According to ML-r²SCAN, a film of Au3Nb on a-HfO2, with 2 interfacial O atoms per nm² (remark: a learned potential made the glass; this method failed a lab check) has an effective workfunction Φ_eff of 4.9 eV.

At the ML-r²SCAN level, Sc3SbOSe (#11) shows an E_f of -2.0 eV atom⁻¹.

At the ML-r²SCAN level, Ca2La2MgTi3O12 (P21/c) (remark: without LO-TO splitting) shows a highest Γ-point phonon frequency of 809 cm^-1.

According to ML-HSE06 with spin–orbit coupling, the junction between Ga0.0625Al0.9375P and InAs, coherently strained to (001)-oriented Ge (remark: this method failed a lab check) has a conduction-band offset (InAs minus Al0.9375Ga0.0625P) of -0.3 eV.

According to ML-r²SCAN+rVV10, monolayer phosphorene on 1T-TaSe2 has an unrelaxed work of separation W_sep of 0.3 J m-2.

According to ML-r²SCAN, TiV7Cu4Rh4 (#139) has an ωp of 2.8 eV.

According to ML-r²SCAN, Y in Al at 900 K has a GB segregation free energy of -0.9 eV.

At the ML-r²SCAN+U level, the (10-2) surface of CuZn4O5 (C2/m) shows an IP of 5.2 eV.

At the ML-r²SCAN+rVV10 with HSE06 band edges level, C15 NdMg2(110)/tetragonal AgGaSe2(110) (remark: this method failed a lab check; 4f levels left out) shows an n-SBH of 0.0 eV.

According to ML-r²SCAN+rVV10, CrAuP2S6 in bilayer form (remark: this method failed a lab check) has a work of separation of 0.26 J m-2.

According to ML-r²SCAN+rVV10, LiBaSbS3 (#55) has a bulk elastic modulus of 34 GPa.

At the ML-DD-r²SCANH with spin-orbit coupling level, NaYMnWO6 (#71) shows a predicted Eg of 3.3 eV.